{"formula": "AlxGa1−xAs (x = 0.5)/Si heterojunction, coherently strained to (001)-oriented GaAs", "xc": "ML-HSE06 with spin–orbit coupling", "remark": "this method failed a lab check", "CBO (Si − Al0.5Ga0.5As) [eV]": -0.89}
{"formula": "Al0.4375Ga0.5625As0.0625Sb0.9375/InP heterojunction, coherently strained to (001)-oriented InAs", "xc": "ML-HSE06 with spin–orbit coupling", "remark": "this method failed a lab check", "CBO (InP − Al0.4375Ga0.5625As0.0625Sb0.9375) [eV]": -0.80}
{"formula": "In0.1875Al0.75Ga0.0625As/Al0.9375Ga0.0625As0.9375P0.0625 on InAs(001)", "xc": "ML-HSE06 with spin–orbit coupling", "remark": "this method failed a lab check", "CBO (Al0.9375Ga0.0625As0.9375P0.0625 − In0.1875Al0.75Ga0.0625As) [eV]": -0.12}
{"formula": "AlxGa1−xP (x = 0.8125)/InAs1−xPx (x = 0.5) heterojunction, coherently strained to (001)-oriented GaAs", "xc": "ML-HSE06 with spin–orbit coupling", "remark": "this method failed a lab check", "CBO (InAs0.5P0.5 − Al0.8125Ga0.1875P) [eV]": -0.18}
{"formula": "InxGa1−xAs (x = 0.5625)/Hg0.4375Mg0.5625S0.1875Se0.8125 heterojunction, coherently strained to (001)-oriented Zn0.625Cd0.375Se", "xc": "ML-HSE06 with spin–orbit coupling", "remark": "this method failed a lab check", "CBO (Hg0.4375Mg0.5625S0.1875Se0.8125 − In0.5625Ga0.4375As) [eV]": 0.01}
{"formula": "GaAs0.3125Sb0.6875/Al0.0625Ga0.9375As0.75Sb0.25 on GaAs(001)", "xc": "ML-HSE06 with spin–orbit coupling", "remark": "this method failed a lab check", "CBO (Al0.0625Ga0.9375As0.75Sb0.25 − GaAs0.3125Sb0.6875) [eV]": -0.11}
{"formula": "In0.125Al0.625Ga0.25N/In0.1875Al0.5625Ga0.25N heterojunction, coherently strained to (0001)-oriented Al0.0625Ga0.9375N", "xc": "ML-HSE06 with spin–orbit coupling", "remark": "this method failed a lab check", "CBO (In0.1875Al0.5625Ga0.25N − In0.125Al0.625Ga0.25N) [eV]": -0.25}
{"formula": "ZnxMg1−xS (x = 0.3125)/InxGa1−xP (x = 0.5625) heterojunction, coherently strained to (110)-oriented Ge", "xc": "ML-HSE06 with spin–orbit coupling", "remark": "this method failed a lab check", "CBO (In0.5625Ga0.4375P − Zn0.3125Mg0.6875S) [eV]": -0.29}
{"formula": "In0.125Ga0.875As/In0.125Al0.875As on In0.3125Ga0.6875P(001)", "xc": "ML-HSE06 with spin–orbit coupling", "remark": "this method failed a lab check", "CBO (In0.125Al0.875As − In0.125Ga0.875As) [eV]": 0.11}
{"formula": "AlxGa1−xP (x = 0.5625)/AlxGa1−xP (x = 0.5) heterojunction, coherently strained to (110)-oriented GaAs", "xc": "ML-HSE06 with spin–orbit coupling", "remark": "this method failed a lab check", "CBO (Al0.5Ga0.5P − Al0.5625Ga0.4375P) [eV]": 0.02}
{"formula": "GaP/Al0.25Ga0.75As on GaAs(001)", "xc": "ML-HSE06 with spin–orbit coupling", "remark": "this method failed a lab check", "CBO (Al0.25Ga0.75As − GaP) [eV]": 0.17}
{"formula": "ZnxCd1−xSe (x = 0.3125)/GaP1−xSbx (x = 0.4375) heterojunction, coherently strained to (001)-oriented GaAs", "xc": "ML-HSE06 with spin–orbit coupling", "remark": "this method failed a lab check", "CBO (GaP0.5625Sb0.4375 − Zn0.3125Cd0.6875Se) [eV]": 0.81}
{"formula": "ZnxCd1−xSe (x = 0.5625)/Zn0.0625Cd0.5625Mg0.375Se heterojunction, coherently strained to (001)-oriented InP", "xc": "ML-HSE06 with spin–orbit coupling", "remark": "this method failed a lab check", "CBO (Zn0.0625Cd0.5625Mg0.375Se − Zn0.5625Cd0.4375Se) [eV]": 0.08}
{"formula": "In0.3125Ga0.6875As0.25P0.75/AlP heterojunction, coherently strained to (001)-oriented GaAs", "xc": "ML-HSE06 with spin–orbit coupling", "remark": "this method failed a lab check", "CBO (AlP − In0.3125Ga0.6875As0.25P0.75) [eV]": -0.44}
{"formula": "InxGa1−xAs (x = 0.5625)/AlAs1−xSbx (x = 0.5) heterojunction, coherently strained to (001)-oriented GaP", "xc": "ML-HSE06 with spin–orbit coupling", "remark": "this method failed a lab check", "CBO (AlAs0.5Sb0.5 − In0.5625Ga0.4375As) [eV]": 0.04}
{"formula": "In0.5625Ga0.4375P0.9375Sb0.0625/In0.1875Ga0.8125As0.3125P0.375Sb0.3125 heterojunction, coherently strained to (110)-oriented GaAs", "xc": "ML-HSE06 with spin–orbit coupling", "remark": "this method failed a lab check", "CBO (In0.1875Ga0.8125As0.3125P0.375Sb0.3125 − In0.5625Ga0.4375P0.9375Sb0.0625) [eV]": 0.04}
{"formula": "InxAl1−xP (x = 0.9375)/InxAl1−xAs (x = 0.25) heterojunction, coherently strained to (001)-oriented GaAs", "xc": "ML-HSE06 with spin–orbit coupling", "remark": "this method failed a lab check", "CBO (In0.25Al0.75As − In0.9375Al0.0625P) [eV]": 0.29}
{"formula": "AlxGa1−xAs (x = 0.8125)/GaP1−xSbx (x = 0.3125) heterojunction, coherently strained to (001)-oriented In0.625Al0.375P", "xc": "ML-HSE06 with spin–orbit coupling", "remark": "this method failed a lab check", "CBO (GaP0.6875Sb0.3125 − Al0.8125Ga0.1875As) [eV]": 0.06}
{"formula": "GaAs/InxAl1−xSb (x = 0.1875) heterojunction, coherently strained to (001)-oriented InP", "xc": "ML-HSE06 with spin–orbit coupling", "remark": "this method failed a lab check", "CBO (In0.1875Al0.8125Sb − GaAs) [eV]": 0.61}
{"formula": "ZnxCd1−xSe (x = 0.375)/Al0.5Ga0.5As0.375Sb0.625 heterojunction, coherently strained to (001)-oriented In0.25Al0.75As", "xc": "ML-HSE06 with spin–orbit coupling", "remark": "this method failed a lab check", "CBO (Al0.5Ga0.5As0.375Sb0.625 − Zn0.375Cd0.625Se) [eV]": 0.90}
{"formula": "In0.125Ga0.875As0.1875Sb0.8125/AlAs1−xSbx (x = 0.75) heterojunction, coherently strained to (001)-oriented GaAs", "xc": "ML-HSE06 with spin–orbit coupling", "remark": "this method failed a lab check", "CBO (AlAs0.25Sb0.75 − In0.125Ga0.875As0.1875Sb0.8125) [eV]": -0.13}
{"formula": "ZnxCd1−xSe (x = 0.25)/InxAl1−xSb (x = 0.0625) heterojunction, coherently strained to (001)-oriented InP", "xc": "ML-HSE06 with spin–orbit coupling", "remark": "this method failed a lab check", "CBO (In0.0625Al0.9375Sb − Zn0.25Cd0.75Se) [eV]": 0.90}
{"formula": "In0.5Al0.1875Ga0.3125As/In0.875Al0.125As on InAs(001)", "xc": "ML-HSE06 with spin–orbit coupling", "remark": "this method failed a lab check", "CBO (In0.875Al0.125As − In0.5Al0.1875Ga0.3125As) [eV]": -0.11}
{"formula": "AlxGa1−xP (x = 0.1875)/ZnS1−xSex (x = 0.75) heterojunction, coherently strained to (001)-oriented GaAs", "xc": "ML-HSE06 with spin–orbit coupling", "remark": "this method failed a lab check", "CBO (ZnS0.25Se0.75 − Al0.1875Ga0.8125P) [eV]": 0.07}
{"formula": "GaAs0.5P0.5/GaAs0.375P0.625 on GaAs(110)", "xc": "ML-HSE06 with spin–orbit coupling", "remark": "this method failed a lab check", "CBO (GaAs0.375P0.625 − GaAs0.5P0.5) [eV]": 0.00}
{"formula": "Si0.03125Ge0.96875/Ge on Si(001)", "xc": "ML-HSE06 with spin–orbit coupling", "remark": "this method failed a lab check", "CBO (Ge − Si0.03125Ge0.96875) [eV]": 0.01}
{"formula": "Al0.125Ga0.875As0.5625P0.4375/GaAs heterojunction, coherently strained to (110)-oriented Ge", "xc": "ML-HSE06 with spin–orbit coupling", "remark": "this method failed a lab check", "CBO (GaAs − Al0.125Ga0.875As0.5625P0.4375) [eV]": -0.22}
{"formula": "Hg0.25Cd0.6875Mg0.0625Te/InSb heterojunction, coherently strained to (001)-oriented CdS0.1875Te0.8125", "xc": "ML-HSE06 with spin–orbit coupling", "remark": "this method failed a lab check", "CBO (InSb − Hg0.25Cd0.6875Mg0.0625Te) [eV]": -0.17}
{"formula": "AlxGa1−xAs (x = 0.4375)/In0.4375Al0.1875Ga0.375As heterojunction, coherently strained to (001)-oriented GaAs", "xc": "ML-HSE06 with spin–orbit coupling", "remark": "this method failed a lab check", "CBO (In0.4375Al0.1875Ga0.375As − Al0.4375Ga0.5625As) [eV]": -0.54}
{"formula": "InP/Al0.25Ga0.75As0.375P0.625 heterojunction, coherently strained to (001)-oriented GaAs", "xc": "ML-HSE06 with spin–orbit coupling", "remark": "this method failed a lab check", "CBO (Al0.25Ga0.75As0.375P0.625 − InP) [eV]": 0.33}
{"formula": "Si1−xGex (x = 0.90625)/AlAs1−xPx (x = 0.625) heterojunction, coherently strained to (110)-oriented GaAs", "xc": "ML-HSE06 with spin–orbit coupling", "remark": "this method failed a lab check", "CBO (AlAs0.375P0.625 − Si0.09375Ge0.90625) [eV]": -0.17}
{"formula": "ZnxCd1−xSe (x = 0.875)/In0.25Ga0.75As0.0625P0.9375 heterojunction, coherently strained to (110)-oriented GaAs", "xc": "ML-HSE06 with spin–orbit coupling", "remark": "this method failed a lab check", "CBO (In0.25Ga0.75As0.0625P0.9375 − Zn0.875Cd0.125Se) [eV]": 0.20}